Estimated by a model fitted to DFT

ML-predicted r2SCAN+rVV10 predicts that orthorhombic Nb3B4(001)/tetragonal Mo2N(001) has a work of separation of 3.91 J/m².

ML-predicted r2SCAN+rVV10 predicts that Pnma Sb2S3(101) on P-4m2 InGaP2(001) [zincblende (100)] has a work of separation of 0.53 J/m².

ML-predicted r2SCAN+rVV10 predicts that NaCl-type TbAs(100)/monoclinic TaSb2(20-1) has a work of separation of 0.84 J/m².

ML-predicted r2SCAN+rVV10 predicts that Fd-3m SrPd2(100) on Pm-3m NbRh3(100) has a work of separation of 3.61 J/m².

ML-predicted r2SCAN+rVV10 predicts that cubic HoTl(110)/cubic SrTiO3(100) (remark: this method failed a lab check: work of separation) has a work of separation of 2.37 J/m².

ML-predicted r2SCAN+rVV10 predicts that Co(0001) on Ni2Si(210) (Co2Si structure) (remark: this method has passed no lab check, and failed one on pairs that react) has a work of separation of 4.42 J/m².

ML-predicted r2SCAN+rVV10 gives B2 ThTe(110)/cubic ZrRh3(111) a work of separation of 3.14 J/m².

ML-predicted r2SCAN+rVV10 predicts that hexagonal Zn(0001)/cubic Pd3Sn(111) has a work of separation of 2.08 J/m².

ML-predicted r2SCAN+rVV10 gives hexagonal YCu5(11-21)/tetragonal Zr2Ni(110) a work of separation of 3.22 J/m².

ML-predicted r2SCAN+rVV10 predicts that hexagonal Hf5Si3(10-10)/orthorhombic perovskite LaCrO3(100) (remark: this method failed a lab check: work of separation) has a work of separation of 3.52 J/m².

ML-predicted r2SCAN+rVV10 gives rhombohedral Bi(0001)/cubic Ge(110) (remark: this method failed a lab check: work of separation) a work of separation of 0.67 J/m².

ML-predicted r2SCAN+rVV10 predicts that hexagonal Na3P(0001)/trigonal MgI2(0001) has a work of separation of 0.19 J/m².

ML-predicted r2SCAN+rVV10 predicts that body-centered cubic Nb(100)/monoclinic Sc2Si2O7(010) (remark: this method failed a lab check: work of separation) has a work of separation of 1.73 J/m².

ML-predicted r2SCAN+rVV10 gives cubic CuCl(110)/orthorhombic CsS(101) a work of separation of 0.31 J/m².

ML-predicted r2SCAN+rVV10 predicts that Fm-3m Pd(100) on P63mc InN(10-10) (remark: this method failed a lab check: work of separation) has a work of separation of 2.55 J/m².

ML-predicted r2SCAN+rVV10 predicts that Fm-3m TiC(100) on Pnnm CuSe2(001) has a work of separation of 1.1 J/m².

ML-predicted r2SCAN+rVV10 gives CsCl-type TiTc(110)/trigonal Ti3O(0001) a work of separation of 4.89 J/m².

ML-predicted r2SCAN+rVV10 predicts that cubic BaTe(100)/wurtzite CuI(11-20) has a work of separation of 0.56 J/m².

ML-predicted r2SCAN+rVV10 gives tetragonal Ti2N(110)/t-HfO2(101) (remark: this method failed a lab check: work of separation) a work of separation of 2.39 J/m².

ML-predicted r2SCAN+rVV10 predicts that Pm-3m FeRh(100) on F-43m CdTe(100) (remark: this method failed a lab check: work of separation) has a work of separation of 1.95 J/m².

ML-predicted r2SCAN+rVV10 gives tetragonal Pt2Si(112)/hexagonal LaCu2(10-11) a work of separation of 2.95 J/m².

ML-predicted r2SCAN+rVV10 gives rock-salt ThGe(100)/cubic Tl2PtCl6(100) (remark: this method failed a lab check: work of separation) a work of separation of 0.6 J/m².

ML-predicted r2SCAN+rVV10 gives Im-3m Na(110) on Pm-3n Mo3Ge(100) a work of separation of 1.61 J/m².

ML-predicted r2SCAN+rVV10 predicts that tetragonal SrGa4(112)/tetragonal BaO2(001) (remark: this method failed a lab check: work of separation) has a work of separation of 1.18 J/m².

ML-predicted r2SCAN+rVV10 gives tetragonal MoO2(100)/face-centered cubic Pd(110) a work of separation of 1.68 J/m².

ML-predicted r2SCAN+rVV10 gives P6/mmm YCo5(10-10) on Pm-3m LuMg(110) a work of separation of 4.3 J/m².

ML-predicted r2SCAN+rVV10 gives P6/mmm Li3N(10-10) on P21/m HfSe3(001) a work of separation of 0.83 J/m².

ML-predicted r2SCAN+rVV10 predicts that a film of Cu(111) on AlF3(11−20) (remark: this method failed a lab check: a work of adhesion's change between two substrates) has a work of separation of 0.32 J/m².

ML-predicted r2SCAN+rVV10 gives tetragonal Ta2B(101)/rhombohedral BiFeO3(11-20) (remark: this method failed a lab check: work of separation) a work of separation of 3.85 J/m².

ML-predicted r2SCAN+rVV10 predicts that W5Si3-type V5Si3(100)/tetragonal MgF2(100) (remark: this method failed a lab check: work of separation) has a work of separation of 0.96 J/m².

ML-predicted r2SCAN+rVV10 gives P6/mmm FeSn(0001) on P63/mmc SrIn2P2(0001) (remark: this method failed a lab check: work of separation) a work of separation of 1.96 J/m².

ML-predicted r2SCAN+rVV10 gives wolframite-type ZnWO4(010)/orthorhombic ScAlO3(100) a work of separation of 1.3 J/m².